# ML estimates for possibly hypothetical materials

We ran ML-r2SCAN on BaSr3N2Br2 (Pc) and found that its predicted band gap is 1.91 eV.
We ran ML-r2SCAN on Re dissolved in Ti at 450 K and found that its free energy of segregation to grain boundaries is -0.43 eV.
We ran ML-r2SCAN on the LaCd/ZrO2 interface (remark: a learned potential made the glass; this method failed a lab check) and found that its effective work function is 3.58 eV.
We ran ML-HSE06 on K2ScMn2BiTe6 (P2/m) and found that its predicted band gap is 1.67 eV.
When an O dopant on an As site in Sr4HgTeAs4 (P1) is calculated with ML-r2SCAN+rVV10 with HSE06 band edges (remark: further charges may be stable), the transition level above valence band (0/-1) is 0.36 eV.
We ran ML-r2SCAN on Be dissolved in Mo at 850 K and found that its free energy of segregation to grain boundaries is -1.32 eV.
When Cu2NbTe4 (P-42m) is calculated with ML-r2SCAN+rVV10, the plasma frequency is 2.03 eV.
When Sm3Mn6Ir2C3O6 (P63/m) is calculated with ML-r2SCAN, the shear modulus is 66 GPa.